Estimated by a model fitted to DFT

estimated r2SCAN+rVV10 predicts that the tetragonal WSi2 (101)/tetragonal Ni3P (110) interface has an interface separation energy of 3.29 J m-2.

estimated r2SCAN+rVV10 gives the rhombohedral HgIn (01-12)/tetragonal HfH2 (101) interface an interface separation energy of 1.54 J m-2.

estimated r2SCAN+rVV10 gives Pm-3m TiRu(100) on Immm V3B4(001) an interface separation energy of 7.13 J m-2.

estimated r2SCAN+rVV10 predicts that P63/mcm Sc5Ge3(0001) on Fm-3m Pd(110) has an interface separation energy of 4.96 J m-2.

estimated r2SCAN+rVV10 predicts that the β′-TaRu (101)/hexagonal TaB2 (10-12) interface has an interface separation energy of 4.36 J m-2.

estimated r2SCAN+rVV10 predicts that the hexagonal Ni3N (0001)/β-WP2 (111) interface has an interface separation energy of 3.65 J m-2.

estimated r2SCAN+rVV10 predicts that the cubic LaRu2 (111)/cubic CoSi2 (110) interface has an interface separation energy of 3 J m-2.

estimated r2SCAN+rVV10 gives Pm-3n V3Sn(100) on Fm-3m SnTe(100) (remark: this method failed a lab check: work of separation) an interface separation energy of 1.85 J m-2.

estimated r2SCAN+rVV10 predicts that the bcc Cs (100)/hexagonal Zr5Al3C (10-10) interface has an interface separation energy of 0.9 J m-2.

estimated r2SCAN+rVV10 gives the orthorhombic AlO2H (100)/orthorhombic CaBr2 (010) interface an interface separation energy of 0.48 J m-2.

estimated r2SCAN+rVV10 predicts that the orthorhombic TiGe2 (001)/cubic SrS (100) interface (remark: this method failed a lab check: work of separation) has an interface separation energy of 0.78 J m-2.

estimated r2SCAN+rVV10 gives the bcc Nb (111)/cubic NaBr (100) interface (remark: this method failed a lab check: work of separation) an interface separation energy of 0.72 J m-2.

estimated r2SCAN+rVV10 predicts that the orthorhombic SrCaGe (001)/tetragonal NiF2 (100) interface has an interface separation energy of 0.86 J m-2.

estimated r2SCAN+rVV10 gives the hexagonal Pt2Ge (10-10)/bcc K (110) interface an interface separation energy of 1.39 J m-2.

estimated r2SCAN+rVV10 predicts that the hexagonal Ru (10-10)/cubic YZn (110) interface has an interface separation energy of 3.99 J m-2.

estimated r2SCAN+rVV10 predicts that the cubic HfRu (100)/wurtz-stannite AgCd2GaS4 (100) interface (remark: this method failed a lab check: work of separation) has an interface separation energy of 2.66 J m-2.

estimated r2SCAN+rVV10 gives Co(0001) on GeO2(101) (rutile structure) (remark: this method failed a lab check: a work of adhesion's change between two substrates) a work of interfacial separation per unit area of 1.97 J m-2.

estimated r2SCAN+rVV10 predicts that the hexagonal WC (10-10)/cubic NaCl (110) interface (remark: this method failed a lab check: work of separation) has an interface separation energy of 0.35 J m-2.

estimated r2SCAN+rVV10 predicts that the monoclinic As2Se3 (010)/orthorhombic ThSe2 (101) interface has an interface separation energy of 0.3 J m-2.

estimated r2SCAN+rVV10 predicts that P63/mmc Ta3AlC2(0001) on Fm-3m BaTe(100) (remark: this method failed a lab check: work of separation) has an interface separation energy of 1.3 J m-2.

estimated r2SCAN+rVV10 gives Fm-3m PmPo(100) on C2/c BiVO4(010) (remark: this method failed a lab check: work of separation) an interface separation energy of 1.4 J m-2.

estimated r2SCAN+rVV10 predicts that Au(001) on HfO2(001) (tetragonal zirconia structure) (remark: this method failed a lab check: a work of adhesion's change between two substrates) has a work of interfacial separation per unit area of 0.66 J m-2.

estimated r2SCAN+rVV10 gives the TiSi2 (010) (Cmcm)/trigonal BaMg2Bi2 (0001) interface (remark: this method failed a lab check: work of separation) an interface separation energy of 1.45 J m-2.

estimated r2SCAN+rVV10 predicts that the cubic LaZn (110)/tetragonal CdSnAs2 (110) interface (remark: this method failed a lab check: work of separation) has an interface separation energy of 1.81 J m-2.